| formula | space group | method | splitting between the top valence band and the next same-spin band [eV] |
|---|---|---|---|
| CaV6Pd2F36 | I4/m | ML-r2SCAN+U | 0.007 |
| Ta3Mn4CrP12O44 | P63 | ML-r2SCAN+U | 0.003 |
| NiGeB₂O₆ | R-3, #148 | ML-r2SCAN+U | 0.029 |
| CoSi₁₂H₂₆C₈N₁₀ | Pnma, #62 | ML-r2SCAN+rVV10 | 0.013 |
| AlCu₂LaSr₂O₇ | Ima2, #46 | ML-r²SCAN | 0.000 |
| NiSe₂ | Pa-3, #205 | ML-r²SCAN | 0.016 |
| CuCaNaF₆ | P312, #149 | ML-r²SCAN | 0.002 |
| Pr3NpP2N8 | P-3m1 | ML-r²SCAN | 0.258 |
| TiMnB₂O₆ | P-1, #2 | ML-r2SCAN+U | 0.185 |
| Hf₈H₁₄NiS₄O₆ | P2₁, #4 | ML-r2SCAN+rVV10 | 0.074 |
| PaCoCsS₄ | Imma, #74 | ML-r²SCAN | 0.019 |
| CrRb₂I₂Br₂ | Cmce, #64 | ML-r2SCAN+U+rVV10 | 0.078 |
| Mo₂CrRbO₈ | P-3m1, #164 | ML-r2SCAN+U | 0.037 |
| Nb3TlVFeCl14 | Pnma | ML-r2SCAN+U | 0.000 |
| K₃CrP₂O₈ | C2/m, #12 | ML-r2SCAN+U | 0.071 |
| CrGaO₃ | R3c, #161 | ML-r²SCAN | 0.008 |
| ordered Cs₀.₅K₀.₂₅Rb₀.₂₅FeI₄ | P31m, #157 | ML-r2SCAN+U+rVV10 | 0.005 |
| OsAgRb₂Br₆ | C2/m, #12 | ML-r2SCAN+U+rVV10 | 0.080 |
| ScTaV2Te6 | R3 | ML-r2SCAN+U | 0.025 |
| Na2NiAlF7 | Imma | ML-r2SCAN+U | 0.024 |
| RuS₂Cl₁₂ | C2/m, #12 | ML-r2SCAN+rVV10 | 0.092 |
| TaFeBa₂O₆ | Immm, #71 | ML-r2SCAN+U | 0.023 |
| PaMn₂Tl₃Se₆ | C2/m, #12 | ML-r2SCAN+rVV10 | 0.089 |
| OsCdCa₄O₈ | Cmmm, #65 | ML-r2SCAN+U | 0.108 |